| crystal | symmetry | case | method | E_f [eV] |
|---|---|---|---|---|
| BaMg₅Tl₂ | Immm, No. 71 | V(Tl)⁰, Tl-rich | ML-r²SCAN | 1.48 |
| Zr₆Sc₃Ta₂N₁₁ | I4/mmm, No. 139 | V(N)⁰, N-rich | ML-r²SCAN | 1.95 |
| K4TaAg3Te6 | P21/m | neutral Ag vacancy, Ag-rich | ML-r²SCAN+rVV10 | 0.63 |
| Nd₃Co₈Si₅ | Pm3̄m, No. 221 | V(Nd)⁰, Nd-rich | ML-r²SCAN | 2.92 |
| K₅ErMo₄O₁₆ | C2/c, No. 15 | V(Er)⁰, Er-rich | ML-r²SCAN | 14.67 |
| CaLa₂Co₂Si₃O₁₂ | I4₁/acd, No. 142 | V(O)⁰, O-rich | ML-r²SCAN+U | 6.10 |
| HfRhCuAu | C2/m | neutral Cu vacancy, Cu-rich | ML-r²SCAN | 1.02 |
| C12H14ClN5O4 | P-1 | neutral N vacancy, N-rich | ML-r²SCAN+rVV10 | 0.98 |
| MgNbRh₂ | Fm3̄m, No. 225 | V(Mg)⁰, Mg-rich | ML-r²SCAN | 1.77 |
| Pd₅ZnSe | P4/mmm, No. 123 | V(Zn)⁰, Zn-rich | ML-r²SCAN | 2.68 |
| CaPt2In | P63/mmc | neutral Pt vacancy, Pt-rich | ML-r²SCAN | 1.05 |
| CaZn2Cd5 | Immm | neutral Cd vacancy, Cd-rich | ML-r²SCAN | 0.49 |